Surrogate-model predictions

## I41md TaAs(001) on P-421c Pd4S(001)
estimated r²SCAN+rVV10 results
work of separation per unit area: 4.41 J/m2

## P4/nmm BaHfN2(001) on P-43m Cu3NbSe4(100)
estimated r²SCAN+rVV10 results
work of separation per unit area: 1.31 J/m2

## Pm-3m RbAu(110)/I-42d CdSnP2(100) junction
estimated r²SCAN+rVV10 results
work of separation per unit area: 0.93 J/m2

## P6/mmm AlB2(10-12) on P4/mcc TaTe4(100)
estimated r²SCAN+rVV10 results
work of separation per unit area: 0.75 J/m2

## P21/m Y2S3(10-1)/R3m KNO3(11-20) junction
estimated r²SCAN+rVV10 results
work of separation per unit area: 0.63 J/m2

## R3m NiS(02-21) on F-43m GaP(110)
estimated r²SCAN+rVV10 results
remark: this method failed a lab check: work of separation
work of separation per unit area: 1.03 J/m2

## P63/mmc Ru(10-11) on Fm-3m HoS(100)
estimated r²SCAN+rVV10 results
work of separation per unit area: 2.6 J/m2

## Pmmn Cu3Al(100) on Fm-3m Fe3Si(110)
estimated r²SCAN+rVV10 results
work of separation per unit area: 3.3 J/m2

## Fd-3m ZrW2(111) on Im-3m W(100)
estimated r²SCAN+rVV10 results
work of separation per unit area: 5.71 J/m2

## P-6m2 LiPd(0001)/P6/mmm La10Si8O3(10-10) junction
estimated r²SCAN+rVV10 results
work of separation per unit area: 2.77 J/m2

## Pnma YCuS2(100)/I4/mmm BaO2(001) junction
estimated r²SCAN+rVV10 results
work of separation per unit area: 0.61 J/m2

## P-6m2 NbN(10-12)/C2/c CaGa4O7(100) junction
estimated r²SCAN+rVV10 results
remark: this method failed a lab check: work of separation
work of separation per unit area: 2.95 J/m2